Estimates for ideal, clean interfaces

{"formula": "Fe(110)/hexagonal C(0001) stack", "xc": "ML-r2SCAN+rVV10", "work of separation [J/m²]": 0.8}
{"formula": "TbNiSb(110)/KNdTe2(10-14) stack", "xc": "ML-r2SCAN+rVV10", "work of separation [J/m²]": 0.9}
{"formula": "TiPtGe(110)/LaYO3(100) stack", "xc": "ML-r2SCAN+rVV10", "work of separation [J/m²]": 2.6}
{"formula": "F-43m CdSe(100) on I-42d AgAlSe2(101)", "xc": "ML-r2SCAN+rVV10", "work of separation [J/m²]": 0.9}
{"formula": "CoSi(100)/AuSn(0001) stack", "xc": "ML-r2SCAN+rVV10", "work of separation [J/m²]": 2.4}
{"formula": "Ta2B(001)/SiS2(110) stack", "xc": "ML-r2SCAN+rVV10", "remark": "this method failed a lab check: work of separation", "work of separation [J/m²]": 1.2}
{"formula": "Co-terminated FeSi-type CoSi(111)–Al(111) interface", "xc": "ML-r2SCAN+rVV10", "remark": "this method has passed no lab check, and failed one on pairs that react", "work of separation [J/m²]": 2.7}
{"formula": "BaSnO3(100)/BaZnO2(01-12) stack", "xc": "ML-r2SCAN+rVV10", "work of separation [J/m²]": 2}